Task: estimate the ML-r²SCAN result for largely disordered LuY on amorphous HfO2 with 4.5 O/nm² between them (remark: a learned potential made the glass; this method failed a lab check).
Answer: Φm,eff 3.4 eV

Q: What does ML-HSE give for Cu3Y8LiP4O8 [P-3m1, no. 164]?
A: The high-frequency dielectric constant is 7.0.

Task: estimate the ML-r²SCAN result for Li6Ga2P [P-62m].
Answer: Drude plasma frequency 4.3 eV

Task: estimate the ML-r2SCAN with hybrid band edges result for a Ge channel with an amorphous BaZrO3 dielectric (remark: a learned potential made the glass; this method failed a lab check).
Answer: conduction band offset (insulator relative to the semiconductor) 2.5 eV

Task: estimate the ML-HSE06+SOC result for In0.875Ga0.125Sb/In0.75Ga0.25Sb on InP0.1875Sb0.8125(001) (remark: this method failed a lab check).
Answer: conduction band offset (second layer relative to the first layer) 0.0 eV

Q: What does ML-r²SCAN give for Mg dissolved in Co (hcp) at 650 K?
A: The Gibbs free energy of grain boundary segregation is -0.5 eV.

Q: What does ML-r2SCAN+rVV10 give for the (001) surface of MoO2(NO3)2 [P21/c] (from the bulk band edges)?
A: The ionization potential (IP) is 8.8 eV.

Task: estimate the ML-r²SCAN result for Be2NaCsF6 [C2/c, no. 15] (temperature: 300).
Answer: κL (avg., isotopically pure, 300 K, r2SCAN-BTE) 1.2 W/m·K

Q: What does ML-r2SCAN, quasi-harmonic to first order give for Cd23Ba6 [Fm-3m, no. 225]?
A: The r²SCAN orientation-averaged coefficient of linear thermal expansion at 300 K is 23 ppm/K.

Q: What does ML-HSE give for the (221) facet of ZnCa3Te4 [P4/mmm, no. 123] (from the bulk band edges)?
A: The ionization potential (IP) is 4.7 eV.

Task: estimate the ML-r²SCAN result for the (100) facet of In2SbTe5 [I4/mmm, no. 139].
Answer: r2SCAN-calculated oxygen adsorption energy ΔE_O 1.3 eV

Task: estimate the ML-r²SCAN result for a largely disordered IrMg gate electrode on amorphous SiO2 (remark: a learned potential made the glass; this method failed a lab check).
Answer: Φm,eff 3.6 eV

Q: What does ML-r2SCAN with HSE06 band edges give for a N-on-F substitution (NF) in BaSiF6 [R-3m, no. 166] (at the defect's most favorable μ limit) (remark: further charges may be stable)?
A: The formation energy ΔEf with the Fermi level at the center of the bandgap is 2.1 eV.

Q: What does ML-r2SCAN+rVV10 give for Ba3Mg2As4 [C2/m]?
A: The predicted band gap is 0.0 eV.

Task: estimate the ML-HSE result for the (010) facet of HgAgSbS3 [Cc, no. 9] (from the bulk band edges).
Answer: ionization potential (IP) 6.3 eV

Task: estimate the ML-r²SCAN result for Pb2(IO3)(PO4) [P21/c].
Answer: modulus of rigidity 24 GPa

Task: estimate the ML-r²SCAN result for amorphous In0.67Zn0.18Hf0.15O1.48 (remark: a learned potential made the glass).
Answer: low-frequency dielectric constant 17

Q: What does ML-r2SCAN+rVV10 give for La3Te2Au [Fm-3, no. 202]?
A: The modulus of rigidity is 21 GPa.

Q: What does ML-r2SCAN with HSE06's shift give for amorphous Zn55Zr45 oxynitride with 45% N (remark: a learned potential made the glass; this method failed a lab check)?
A: The predicted Tauc optical gap is 2.9 eV.

Task: estimate the ML-r²SCAN result for Te24LaSi7 [Im-3].
Answer: modulus of rigidity 10 GPa

Task: estimate the ML-r2SCAN+rVV10 with HSE06 band edges result for the fcc Ag(111)/tetragonal PrOI(001) contact (remark: this method failed a lab check; 4f levels left out).
Answer: electron Schottky barrier 1.2 eV

Task: estimate the ML-r²SCAN result for LiIrCdH6 [F-43m].
Answer: modulus of rigidity 29 GPa

Q: What does ML-r²SCAN give for the (112) facet of PdCa2 [Pnma, no. 62]?
A: The E_surf is 0.7 J m-2.

Q: What does ML-r2SCAN+rVV10 give for Mo4O4(TeO4)5 [Cc]?
A: The E_form is -1.5 eV per atom.

Q: What does ML-r2SCAN with HSE06's shift give for amorphous Se0.7Sb0.15As0.15 (remark: a learned potential made the glass; this method failed a lab check)?
A: The predicted Tauc optical gap is 1.4 eV.

Task: estimate the ML-HSE06 on a learned potential's paths result for Si vacancy hopping in GeSi2As3 [Cm, no. 8] (ion charge: 3, path: the easiest).
Answer: activation barrier for hopping 0.9 eV

Q: What does ML-r²SCAN give for Ag2La3Si4 [C2/m, no. 12]?
A: The incompressibility is 83 GPa.

Q: What does ML-r2SCAN with HSE06 band edges give for Cl on O's site in TiSn2O4 [P42/mbc] (in the growth that favours it most) (remark: further charges may be stable)?
A: The formation energy ΔEf with the Fermi level at the center of the bandgap is 1.2 eV.

Q: What does ML-r²SCAN give for Mn2SeS [P-4m2] (remark: without LO-TO splitting)?
A: The highest phonon wavenumber at q = 0 (without LO–TO splitting) is 284 cm⁻¹.

Q: What does ML-r²SCAN give for Cu3Co8Ga14Zn2Mg3 [Immm, no. 71]?
A: The E_form is -0.1 eV per atom.

Task: estimate the ML-r²SCAN result for the (1-10) facet of Hf2Cd3Ag4Se9 [P1, no. 1].
Answer: E_surf 0.3 J m-2

Task: estimate the ML-r2SCAN+rVV10 result for amorphous Ag0.49Te0.27Si0.13Se0.11 (remark: a learned potential made the glass).
Answer: tensile modulus 37 GPa